Values estimated by a neural network for materials that may not exist (not first-principles results).

| formula | functional | interfacial energy γ [J m⁻²] |
|---|---|---|
| AlGaSb₂ (001)/ScNi₂ interface | ML-r²SCAN | 0.36 |
| Si (110)/Ca₅Au₃ interface | ML-r²SCAN | 0.36 |
| CdS (0001)/Pt₃Si interface | ML-r²SCAN | 0.92 |
| diamond (100)/Y₃Ge₅ interface | ML-r²SCAN | 3.78 |
| BAs (001)/Zr₂Rh interface | ML-r²SCAN | -0.06 |
| AlN (0001)/V₃Pt interface | ML-r²SCAN | 2.45 |
| CdS (0001)/Bi interface | ML-r²SCAN | 0.47 |
| Ge (100)/RuSb interface | ML-r²SCAN | 0.55 |
| InGaAs₂ (001)/VRh₃ interface | ML-r²SCAN | 0.60 |
| In₂AsP (110)/K interface | ML-r²SCAN | -0.40 |
| α-Ga₂O₃ (0001)/Nb₃Pb interface | ML-r²SCAN | -0.68 |
| c-BN (001)/Rh₂Sn interface | ML-r²SCAN | 4.62 |